Neural-network predictions for known or invented materials (not first-principles results)

Ti2GaC (R-3m), Ga and Ti on each other's sites, charge: 0 by ML-r²SCAN => antisite pair formation energy (nearby sites) 4.2 eV
SrCaPd (P21/m, monoclinic), pair of Pd_Sr and Sr_Pd antisite defects, charge: 0 by ML-r²SCAN => antisite pair formation energy (nearby sites) 2.9 eV
Y3BO3N2 (R3m, rhombohedral), pair of Y_B and B_Y antisite defects, charge: 0 by ML-r²SCAN => antisite pair formation energy (nearby sites) 3.5 eV
SrAg5In (Pnma, orthorhombic), pair of Ag_In and In_Ag antisite defects, charge: 0 by ML-r²SCAN => antisite pair formation energy (nearby sites) 0.2 eV
Na2Cu2S3 (C2/m, monoclinic), pair of S_Na and Na_S antisite defects, charge: 0 by ML-r2SCAN+rVV10 => antisite pair formation energy (nearby sites) 2.3 eV
CoNi2Ge4 (C2/m), Ni and Co on each other's sites, charge: 0 by ML-r²SCAN => antisite pair formation energy (nearby sites) 0.1 eV
CrFe8 (I4/mmm, tetragonal), pair of Fe_Cr and Cr_Fe antisite defects, charge: 0 by ML-r²SCAN => antisite pair formation energy (nearby sites) -0.2 eV
NiSc2O5 (Pbcn, orthorhombic), pair of Ni_Sc and Sc_Ni antisite defects, charge: 0 by ML-r²SCAN => antisite pair formation energy (nearby sites) 1.3 eV
ScNi2Zn4 (I4/mmm, tetragonal), pair of Sc_Zn and Zn_Sc antisite defects, charge: 0 by ML-r²SCAN => antisite pair formation energy (nearby sites) 1.5 eV
Bi3MoO7 (P212121, orthorhombic), pair of Bi_Mo and Mo_Bi antisite defects, charge: 0 by ML-r2SCAN+U => antisite pair formation energy (nearby sites) 1.6 eV
Tl4WO5 (P4/n, tetragonal), pair of W_Tl and Tl_W antisite defects, charge: 0 by ML-r2SCAN+rVV10 => antisite pair formation energy (nearby sites) 4.8 eV
Ti2NbHg (P4/mmm, tetragonal), pair of Ti_Hg and Hg_Ti antisite defects, charge: 0 by ML-r²SCAN => antisite pair formation energy (nearby sites) 0.9 eV
InAlP2 (P41212), In and Al on each other's sites, charge: 0 by ML-r²SCAN => antisite pair formation energy (nearby sites) 0.0 eV
V2Os3Al (P4/mmm, tetragonal), pair of Al_Os and Os_Al antisite defects, charge: 0 by ML-r²SCAN => antisite pair formation energy (nearby sites) 1.2 eV
Bi2Ti3O9 (P63/m), Bi and Ti on each other's sites, charge: 0 by ML-r²SCAN => antisite pair formation energy (nearby sites) 2.1 eV
Mg4BAsSe4 (Cm, monoclinic), pair of Mg_As and As_Mg antisite defects, charge: 0 by ML-r2SCAN+rVV10 => antisite pair formation energy (nearby sites) 3.8 eV
Mg4In2Se (I41/amd, tetragonal), pair of Mg_In and In_Mg antisite defects, charge: 0 by ML-r²SCAN => antisite pair formation energy (nearby sites) 0.9 eV
BaAu2Sn2 (P4/nmm, tetragonal), pair of Au_Ba and Ba_Au antisite defects, charge: 0 by ML-r²SCAN => antisite pair formation energy (nearby sites) 3.0 eV
RbGe3TaO9 (P-6c2, hexagonal), pair of Ge_Ta and Ta_Ge antisite defects, charge: 0 by ML-r²SCAN => antisite pair formation energy (nearby sites) 1.4 eV
ScRuGe (P-62m, hexagonal), pair of Ru_Sc and Sc_Ru antisite defects, charge: 0 by ML-r²SCAN => antisite pair formation energy (nearby sites) 2.9 eV
Mg2Ir3As (P-3m1), Mg and As on each other's sites, charge: 0 by ML-r²SCAN => antisite pair formation energy (nearby sites) 0.5 eV
Mo3Sb (Pm-3n, cubic), pair of Mo_Sb and Sb_Mo antisite defects, charge: 0 by ML-r²SCAN => antisite pair formation energy (nearby sites) 2.3 eV
Ba6Sr6InPPd2 (P63mc, hexagonal), pair of Pd_P and P_Pd antisite defects, charge: 0 by ML-r²SCAN => antisite pair formation energy (nearby sites) 0.2 eV
CeAcSbO2 (I4mm), Ce and Sb on each other's sites, charge: 0 by ML-r²SCAN => antisite pair formation energy (nearby sites) 5.5 eV